These calculated values have been blurred a little, so none is exact.

In approximate r2SCAN+rVV10, the work of separation associated with tetragonal TaP(001) covered by tetragonal CrO2(100) is 4.69 J/m².
For the bcc W(110)/cubic ZnSe(110) contact (remark: this method failed a lab check: a barrier's change between two metals on one substrate), approximate r2SCAN+rVV10 with HSE06 band edges gives the hole barrier as 2.01 eV.
What does approximate hybrid DFT (HSE06) give for the binding energy (positive if they attract) (Fermi level at mid-gap) of the Sc_Ti-F_O associate in antiferrodistortive SrTiO3 (remark: sensitive to the host's soft mode; the perfect host can distort, which the reference lacks)? about 0.4 eV.
Checked the approximate HSE06+SOC segregation energy from the bulk for Sb substituting for Si in atomic layer 2 of the interface between amorphous Ti0.62Si0.38 and Si (site 4, coordinated by 1 Ti and 4 Si, sample 2) and got about -0.73 eV.
For the lowest energy found relative to the nearest pair (charge +2, 4.44 Å apart) of the F_S-F_S associate in 2H-MoS2 (P63/mmc) (remark: F_S–F_S(+2) has its parts in two layers), approximate DFT (r2SCAN) yields 0.6 eV.
If you need the work of separation for orthorhombic Cs2S3(110) covered by rhombohedral RbSmO2(10-14), approximate r2SCAN+rVV10 gives about 0.33 J/m².
Method: approximate hybrid DFT (HSE06); property: transition level above valence band (+2/+1); structure: the Cl_S-Cl_S associate in 2H-MoS2 (remark: Cl_S–Cl_S(+2) has its parts in two layers); value: 0.97 eV.
Checked the approximate hybrid DFT (HSE06) binding energy (positive if they attract) (between neutral defects) for the V_P-Se_P associate in zinc-blende InP (remark: the host may rearrange around Se_P–v_P(0)) and got about 0.93 eV.
Evaluating the binding energy (positive if they attract) (between neutral defects) for the N_C-Mg_C associate in diamond (C) with approximate hybrid DFT (HSE06) gives 5.1 eV.
For the Si_Y-N_O associate in cubic Y2O3, the approximate hybrid DFT (HSE06) transition level above valence band (+1/0) is 2.2 eV.
Using approximate hybrid DFT (HSE06), we find that the transition level below conduction band (+1/-1) for Ga on Al's site next to Si on Al's site in wurtzite AlN (P63mc) is 0.48 eV.
The approximate r2SCAN+rVV10 functional places the work of separation for chalcopyrite CuInTe2(110) covered by bcc Mo(110) (remark: this method failed a lab check: work of separation) at about 2.35 J/m².
With approximate DFT (r2SCAN), the shift of the band offsets (In0.5Al0.5P less In0.5Ga0.5P) for antimony occupying the phosphorus site at the boundary between the In0.5Al0.5P layer and the underlying In0.5Ga0.5P(001) (areal density 0.78 × 10¹⁴ cm⁻²) is 0.00 eV.
